Estimates, from a fitted model

# ML-estimated high-frequency dielectric constant; ML-estimated band gap [eV]; ML-estimated volume per atom V₀ [Å³]
Cr2BeS4 7.7 1.53 16.41
SnAs2S6 7.0 2.08 23.7
CuWS4 (space group P-1) 8 1.34 20.8
FeBSe2 8 1.59 17.77
TlHoS2 6.9 2.02 25.6
AlBr0.7F2.3 2.3 7.66 14.54
ZrPCl 7.2 1.40 22.9
CdSr2I2NCl 4.4 2.54 28.6
Cu3Ti4BaO12 6.2 1.77 10.62
CaYGaO4 (space group I4/mmm) 3.6 5.16 13.28
Al0.9In0.1N 4.3 4.96 10.90
PN 5.6 2.74 13.00
Ba2KReO6 4.2 2.55 15.86
tetragonal MnAs2 (space group I4_122) 15 0.68 17.91
CeB2HO4 3.1 3.49 10.91
Ti2La2KClO11 3.7 3.66 14.22
PbCr3Na9F22 2.1 3.42 12.99
K3BeNa3F8 1.8 9.92 14.52
Bi6FeCr2Te6S7 17 0.26 26.1
SiZn2 16 0.90 17.36
SnCu2ZnO4 4.9 1.65 12.79
MgGePdS4 6.3 1.73 21.0
Tl2In3Ag5Se10 8 1.00 27.5
hexagonal Al0.78Ga0.22N (space group P6_3mc) 4.3 5.29 10.66